| Crystal | Symmetry | Method | Remark | Result |
|---|---|---|---|---|
| Ba2Cr2S5 | Pmm2 | ML-r²SCAN+rVV10 | - | magnetization 0.040 T |
| ZrW2(100)/SnO2(100) interface | - | ML-r²SCAN+rVV10 | - | interfacial dipole energy -2.19 eV |
| Sr4BaPd5 | P4/mmm | ML-DFT-r2SCAN | - | localized surface plasmon resonance quality factor −ε_1/ε_2 at 633 nm 0.54 |
| CuTe/Si(110) contact, with Ag segregation | - | ML-r²SCAN with HSE06 band edges | this method failed a lab check | barrier height Φ_Bp 0.60 eV |
| Ag2GaInS4 | I-42m | ML-r²SCAN+rVV10 | - | highest zone-center longitudinal optical phonon frequency 378 1/cm |
| MgSe/In0.375Ga0.625P on GaAs(001) | - | ML-HSE06 + SOC | - | estimated E_g(MgSe) 3.26 eV |
| Ge6O11(OH)2 | C2/m | ML-r²SCAN + SOC | - | VB spin-splitting coefficient α 0.0000 eV Å |
| TmNiSb(100)/Bi2O2Se(101) interface | - | ML-r²SCAN+rVV10 | - | minimum interfacial distance 1.88 Å |
| Mg2Co3Al | P-3m1 | ML-DFT-r2SCAN | - | largest local moment 1.39 μ_B |
| Ba9Se5Sr6Te10 | P4/ncc | ML-r²SCAN+rVV10 shifted to the HSE06 gap | - | ideal solar cell efficiency for a 0.5 μm thick absorber with direct absorption only 7.8 % |
| Ti2Ga3Fe8Pt2Rh3 | Pmmm | ML-DFT-r2SCAN | - | volume 13.4 Å3/atom |
| ZnCuAs2 | P-3m1 | ML-DFT-r2SCAN | - | ratio of absorption cross-section to particle volume for a small sphere suspended in water at wavelengths of 700 to 1350 nm 3.45 μm²/μm³ |